Surrogate-model predictions

At the ML-predicted r²SCAN+rVV10 level, rutile IrO₂(110) on top of hcp Lu(0001) shows a work of separation per unit area of 6.09 J/m². According to ML-predicted r²SCAN+rVV10, orthorhombic VB(001) on top of trigonal CaZn₂As₂(101̄1) (remark: this method failed a lab check: work of separation) has a work of separation per unit area of 2.05 J/m². At the ML-predicted r²SCAN+rVV10 level, orthorhombic Mo₂C(111) on top of rutile IrO₂(100) shows a work of separation per unit area of 4.2 J/m². According to ML-predicted r²SCAN+rVV10, Pmmn Cu3Al(001) on R-3m GeSb2Te4(0001) (remark: this method failed a lab check: work of separation) has a work of separation per unit area of 0.91 J/m². At the ML-predicted r²SCAN+rVV10 level, perovskite YScO₃(100) on top of monoclinic LaTaO₄(100) shows a work of separation per unit area of 1.54 J/m². At the ML-predicted r²SCAN+rVV10 level, I4/mmm NbPd3(001) on P4/mmm Sr2Nb5O9(001) shows a work of separation per unit area of 1.92 J/m². At the ML-predicted r²SCAN+rVV10 level, CsCl-type TbZn(111) on top of B2 TiTc(110) shows a work of separation per unit area of 3.3 J/m². At the ML-predicted r²SCAN+rVV10 level, P212121 ZnO2H2(001) on R-3m B(01-12) shows a work of separation per unit area of 2.47 J/m². At the ML-predicted r²SCAN+rVV10 level, hexagonal Pt₂B(0001) on top of cubic HfO₂(111) (remark: this method failed a lab check: work of separation) shows a work of separation per unit area of 1.19 J/m². At the ML-predicted r²SCAN+rVV10 level, cubic MgAg(100) on top of cubic CoGa(110) shows a work of separation per unit area of 2.17 J/m². At the ML-predicted r²SCAN+rVV10 level, tetragonal ZnF₂(101) on top of monoclinic ZnWO₄(110) shows a work of separation per unit area of 0.9 J/m². At the ML-predicted r²SCAN+rVV10 level, hexagonal TaSi₂(101̄0) on top of tetragonal AlInAs₂(100) [zincblende (110)] (remark: this method failed a lab check: work of separation) shows a work of separation per unit area of 1.79 J/m². According to ML-predicted r²SCAN+rVV10, rhombohedral PdCoO₂(0001) on top of rhombohedral CaPtF₆(011̄2) (remark: this method failed a lab check: work of separation) has a work of separation per unit area of 1.42 J/m². At the ML-predicted r²SCAN+rVV10 level, hexagonal C(0001) on top of tetragonal K₂MgH₄(001) (remark: this method failed a lab check: work of separation) shows a work of separation per unit area of 0.36 J/m². At the ML-predicted r²SCAN+rVV10 level, P6/mmm NdGa2(10-12) on P63/mmc NiSb(10-11) shows a work of separation per unit area of 2.58 J/m². According to ML-predicted r²SCAN+rVV10, L12 Ni₃Si(110) on top of trirutile MgSb₂O₆(101) (remark: this method failed a lab check: work of separation) has a work of separation per unit area of 2 J/m². According to ML-predicted r²SCAN+rVV10, fcc Au(111) on top of orthorhombic V₃B₄(001) has a work of separation per unit area of 3.54 J/m². At the ML-predicted r²SCAN+rVV10 level, monoclinic Pd₇Se₂(001) on top of cubic Ir(100) shows a work of separation per unit area of 3.59 J/m². According to ML-predicted r²SCAN+rVV10, tetragonal ZrO₂(001) on top of monoclinic Lu₂WO₆(101) has a work of separation per unit area of 3.03 J/m². At the ML-predicted r²SCAN+rVV10 level, L21 Co₂FeAl(110) on top of hexagonal Tb(101̄0) shows a work of separation per unit area of 3.44 J/m². At the ML-predicted r²SCAN+rVV10 level, R-3c IrF3(10-14) on P2/c ScTaO4(110) shows a work of separation per unit area of 2.66 J/m². According to ML-predicted r²SCAN+rVV10, Fm-3m La(111) on Pnma NiGe(001) has a work of separation per unit area of 2.87 J/m². At the ML-predicted r²SCAN+rVV10 level, Fm-3m Fe3Si(100) on Cmce CoGe2(111) shows a work of separation per unit area of 3.89 J/m². At the ML-predicted r²SCAN+rVV10 level, orthorhombic W₂C(101) on top of tetragonal WSi₂(101) shows a work of separation per unit area of 3.93 J/m².